Surrogate-model predictions

| formula | space group | system | functional | remark | result |
|---|---|---|---|---|---|
| monoclinic hafnium oxide | P2₁/c | aluminum on the hafnium site complexed with a vanadium interstitial | surrogate hybrid DFT (HSE06) | shallow levels aren't counted | transition level above valence band (0/-1) 4.4 eV |
| 4H-SiC | - | P on the C sublattice as a nearest neighbour of Mg at a site normally held by C | surrogate HSE06 | shallow levels aren't counted | ε(0/-1) referenced to the valence band edge 1.67 eV |
| diamond cubic Si | Fd-3m | Se on Si's site next to interstitial vanadium (V, which isn't a vacancy) | ML-hybrid DFT (HSE06) | shallow levels aren't counted | (2+/+) charge transition level above the VBM 0.12 eV |